Machine-learning estimates for known or invented materials:

Within ML-r2SCAN+rVV10, C$_{8}$H$_{24}$N$_{4}$P$_{4}$ in I4$_{1}$/a, no. 88 is found to have a hole mass of 4.5 m_e.
Sb$_{2}$O$_{3}$(100) covered by Ta(110) was studied in ML-r2SCAN+rVV10 with HSE06 band edges, where its electron barrier equals 1.08 eV.
a-Si–Al–Ca–O–N (18.1 at.% Si, 15.2 at.% Al, 8.8 at.% Ca, 38.2 at.% O and 19.7 at.% N) was studied in ML-r2SCAN+rVV10 (remark: a learned potential made the glass), where its formation energy equals -2.49 eV/atom.
Within ML-r2SCAN, a neutral sodium-site vacancy (v$_\text{Na}$) in Na$_{3}$VO$_{3}$Se in R3c, no. 161 (Na-rich conditions) is found to have a formation energy of 3.64 eV.
Within ML-HSE06, Ca$_{2}$Mg$_{2}$Al$_{3}$Bi$_{5}$ in P6$_{3}$/mmc, no. 194 is found to have an estimated band gap of 0.21 eV.
Within ML-HSE06, Sb on Ca's site in Ca7TaSb2As6N3 in P-1 (remark: further charges may be stable) is found to have a transition level above valence band (+1/0) of 0.79 eV.
Cu3TmO6 in Ibca was studied in ML-r2SCAN+U, where its shear modulus equals 68 GPa.
Within ML-r2SCAN with HSE06 band edges, AuCu3 on Ge(111) (remark: this method failed a lab check) is found to have an electron barrier of 0.65 eV.